Neural-network predictions (not calculations):

## Li(110) deposited on HfSiO4(101)
ML-r2SCAN+rVV10 results
remark: this method failed a lab check
interfacial work of separation: 1.5 J m⁻²

## Au(111) deposited on Si-terminated La2SiO5(010)
ML-r2SCAN+rVV10 results
remark: this method failed a lab check
interfacial work of separation: 0.7 J m⁻²